Values estimated by a neural network for real and hypothetical materials (not calculations).

Task: estimate the ML-r2SCAN result for Ni3Cu6Zn2Ca [Cm].
Answer: mean linear thermal expansion at 300 K 14.6 ppm/K

Q: What does ML-r²SCAN, quasi-harmonic to first order give for CoGe2Si2 [P4bm]?
A: The mean linear thermal expansion at 300 K by r2SCAN is 9.6 10⁻⁶/K.

Task: estimate the ML-r²SCAN, quasi-harmonic to first order result for SrLaCuO5B [P4bm].
Answer: mean linear thermal expansion at 300 K by r2SCAN 11.7 10⁻⁶/K

Task: estimate the ML-r2SCAN result for Sn3TiO8 [P-1].
Answer: mean linear thermal expansion at 300 K 4.6 ppm/K

Q: What does ML-r²SCAN, quasi-harmonic to first order give for SnHfCu4 [F-43m]?
A: The mean linear thermal expansion at 300 K by r2SCAN is 15.5 10⁻⁶/K.

Task: estimate the ML-r²SCAN, quasi-harmonic to first order result for BaBe3O4 [Pm-3m].
Answer: mean linear thermal expansion at 300 K by r2SCAN 9.5 10⁻⁶/K

Task: estimate the ML-r²SCAN, quasi-harmonic to first order result for AlNi3H [Pcca].
Answer: mean linear thermal expansion at 300 K by r2SCAN 10.8 10⁻⁶/K

Task: estimate the ML-r²SCAN, quasi-harmonic to first order result for ScMoCrSn [F-43m].
Answer: mean linear thermal expansion at 300 K by r2SCAN 11.4 10⁻⁶/K